Q: What does ML-RPBE give for monoclinic Sc₆Si (111̄) in C2/m?
A: The E_ads(H) from RPBE is -1.0 eV.